Estimates for ideal, clean interfaces

Calculations on zinc orthostannate (001) [spinel (100)] with a Cu$_2$CdGeTe$_4$(001) overlayer with ML-estimated r2SCAN+rVV10 yield a work of separation of 0.92 J/m².
With ML-estimated r2SCAN+rVV10, we obtain for P6/mmm YB2(10-10) on Pm-3m Ni3Si(111) a work of separation of 4.51 J/m².
With ML-estimated r2SCAN+rVV10, we obtain for pentavanadium trisilicide (110) with a Ta$_2$Se(001) overlayer a work of separation of 1.58 J/m².
With ML-estimated r2SCAN+rVV10, we obtain for Ag$_2$ZnSiS$_4$(010) with a Nb$_4$O$_5$(101) overlayer (remark: this method failed a lab check: work of separation) a work of separation of 1.33 J/m².
With ML-estimated r2SCAN+rVV10, we obtain for P42/mnm MoO2(001) on Cmcm InI(010) (remark: this method failed a lab check: work of separation) a work of separation of 0.95 J/m².
With ML-estimated r2SCAN+rVV10, we obtain for Pm-3m LaZn(111) on Fm-3m NbC(100) a work of separation of 2.1 J/m².
With ML-estimated r2SCAN+rVV10, we obtain for barium molybdate (001) with an aluminum(111) overlayer (remark: this method failed a lab check: work of separation) a work of separation of 0.6 J/m².
With ML-estimated r2SCAN+rVV10, we obtain for R-3m LaSb5O12(10-14) on Pm-3m CsBr(110) a work of separation of 0.46 J/m².
Calculations on t-ZrO$_2$(100) with a Mo$_3$Te$_4$(01$\bar{1}$2) overlayer with ML-estimated r2SCAN+rVV10 (remark: this method failed a lab check: work of separation) yield a work of separation of 0.45 J/m².
With ML-estimated r2SCAN+rVV10, we obtain for ruthenium(0001)/MnP-structured nickel monosilicide (011) (remark: this method has passed no lab check, and failed one on pairs that react) a work of separation of 4.37 J/m².
Calculations on BiTi$_8$O$_7$(010) with a niobium(111) overlayer with ML-estimated r2SCAN+rVV10 yield a work of separation of 2.5 J/m².
Calculations on silver indium oxide (01$\bar{1}$2) with a gallium arsenide (110) overlayer with ML-estimated r2SCAN+rVV10 yield a work of separation of 0.72 J/m².
Calculations on pentaniobium trisilicide (100) with a platinum(100) overlayer with ML-estimated r2SCAN+rVV10 yield a work of separation of 5.68 J/m².
Calculations on thallium(0001)/rock salt-structured strontium oxide (001) with ML-estimated r2SCAN+rVV10 (remark: this method failed a lab check: a work of adhesion's change between two substrates) yield a work of separation of 0.56 J/m².
With ML-estimated r2SCAN+rVV10, we obtain for aluminum nitride (0001)A with a potassium antimonide (10$\bar{1}$0) overlayer a work of separation of 1.07 J/m².
With ML-estimated r2SCAN+rVV10, we obtain for Pt$_5$Se$_4$(001) with a rhodium(111) overlayer a work of separation of 2.27 J/m².
With ML-estimated r2SCAN+rVV10, we obtain for P4/nmm HfSiS(001) on Fm-3m HoTe(100) a work of separation of 0.66 J/m².
With ML-estimated r2SCAN+rVV10, we obtain for aluminum carbide (0001) with a lutetium phosphate (100) overlayer a work of separation of 0.91 J/m².
Calculations on zirconium(0001)/rock salt-structured lithium chloride (001) with ML-estimated r2SCAN+rVV10 (remark: this method failed a lab check: a work of adhesion's change between two substrates) yield a work of separation of 0.52 J/m².
With ML-estimated r2SCAN+rVV10, we obtain for RbTmS$_2$(0001) with an YRh$_2$(111) overlayer (remark: this method failed a lab check: work of separation) a work of separation of 0.42 J/m².
With ML-estimated r2SCAN+rVV10, we obtain for aluminum phosphide (110) with a SiC$_2$N$_4$(110) overlayer a work of separation of 0.54 J/m².
Calculations on nickel(100) with a ditungsten carbide (111) overlayer with ML-estimated r2SCAN+rVV10 yield a work of separation of 4.62 J/m².
With ML-estimated r2SCAN+rVV10, we obtain for titanium hydride (101) with a zirconium monotelluride (10$\bar{1}$0) overlayer a work of separation of 0.71 J/m².
Calculations on rhodium(111)/Sr-terminated orthorhombic perovskite-structured strontium zirconate (101) with ML-estimated r2SCAN+rVV10 (remark: this method failed a lab check: a work of adhesion's change between two substrates) yield a work of separation of 1.16 J/m².
Calculations on strontium(111)/fluorite-structured ceria(111) with ML-estimated r2SCAN+rVV10 (remark: this method failed a lab check: a work of adhesion's change between two substrates) yield a work of separation of 1.94 J/m².
Calculations on Ga$_4$GeO$_8$(20$\bar{1}$) with a rock-salt niobium nitride (100) overlayer with ML-estimated r2SCAN+rVV10 (remark: this method failed a lab check: work of separation) yield a work of separation of 1.16 J/m².
Calculations on SiGe(110) with a PrHg(111) overlayer with ML-estimated r2SCAN+rVV10 (remark: this method failed a lab check: work of separation) yield a work of separation of 2.26 J/m².
Calculations on CuAu(101) on ZrO2(101) (tetragonal zirconia structure) with ML-estimated r2SCAN+rVV10 (remark: this method failed a lab check: a work of adhesion's change between two substrates) yield a work of separation of 0.82 J/m².
With ML-estimated r2SCAN+rVV10, we obtain for cadmium fluoride (110) with a Nb$_3$Au(100) overlayer (remark: this method failed a lab check: work of separation) a work of separation of 2.35 J/m².
With ML-estimated r2SCAN+rVV10, we obtain for lead(111)/fluorite-structured cadmium fluoride (110) (remark: this method failed a lab check: a work of adhesion's change between two substrates) a work of separation of 0.65 J/m².
With ML-estimated r2SCAN+rVV10, we obtain for CaO$_2$H$_2$(0001) with a lead bromide (001) overlayer a work of separation of 0.26 J/m².
Calculations on palladium ditelluride (0001) with a V$_3$Sn(100) overlayer with ML-estimated r2SCAN+rVV10 yield a work of separation of 2.36 J/m².